Machine-learning estimates, not calculations

ML-predicted HSE06 predicts that a complex of As on the N site and interstitial F in wurtzite GaN (P63mc) has a E_B (neutral) of 0.71 eV.
surrogate HSE06 gives Sc on Si's site next to interstitial Na in 4H-SiC (remark: shallow levels aren't counted) a +1/0 charge-state transition energy above the VBM of 0.13 eV.
ML-estimated HSE06 gives one C atom in an interstitial position adjacent to an empty Y lattice site in bixbyite Y2O3 (remark: shallow levels aren't counted) an energy of the +2/+1 transition above the valence band top of 1.09 eV.
estimated HSE06 gives Fe substituting for Al paired with an Y atom occupying an Al site in wurtzite AlN (remark: shallow levels aren't counted) a transition level above valence band (0/-1) of 3.32 eV.